Estimates, from a fitted model

Columns: ML-estimated enthalpy of formation from the elements [eV per atom]; ML-estimated volume per atom [Å³]; ML-estimated Young modulus [GPa]; ML-estimated thermal conductivity κ [W m⁻¹ K⁻¹]
Ag₂Hf₂O₁₀SeY₂: -2.67 13.6 117 1.14
MnO₆S₂: -1.63 13.8 44.6 2.98
HfAl₀.₈Zn₂.₂: -0.39 16.4 170 37.0
Ca3O4: -2.89 13.7 146 6.3
N₂TlY (R3̄m, #166): -0.71 15.0 169 7.0
Hf3Co10O16: -2.03 10.7 182 4.29
La₂Ru₄S₁₇Tb₄: -1.55 20 106 1.45
F₄NiTl₂: -2.00 16.4 47.9 1.07
TeO4: -0.46 13.4 104 11.5
Cl₆Cs₃Sm: -2.46 39 18.3 0.62
HfSb: -0.73 23 141 13.2
KLi6Zn3CuBr15: -1.42 26 19.3 0.86
K₆Mo₄S₂₁Se₂: -0.78 25 23.3 1.25
Cu₅O₇Se₂: -0.75 12.8 48.6 1.79
Dy₄O₁₉STi₄W: -3.20 12.4 148 1.87
scandium iodide (ScI₃): -1.40 38 23.5 1.24
CCoRu: 0.10 10.0 290 12.8
GeLi₂O₄Rb₂ (P1̄, #2): -2.10 15.0 57 1.38
SrSiF6: -3.81 12.1 67 2.68
Ce₅P₃: -1.31 26 91 2.73
AlPd₄Zr: -0.82 15.5 164 15.3
TiSiNi2: -0.66 12.1 166 10.9
Zr4Cd: -0.11 23 112 16.7
BiS0.7Se0.3I: -0.39 31 30.6 0.61
SrMg(GeO3)2: -2.59 12.5 141 3.83
AgI₇In₂: -0.51 41 15.6 0.389
Ag3Bi2Cl9: -0.86 26 20.1 0.291
potassium triborate (KB₃O₅): -2.66 11.8 64 3.87
C₁₀Na: 0.02 10.1 185 88
Sc2Se3: -1.91 24 82 2.88
TiRu5: -0.18 14.0 354 31.4
CuNbRh: -0.27 14.4 207 28.4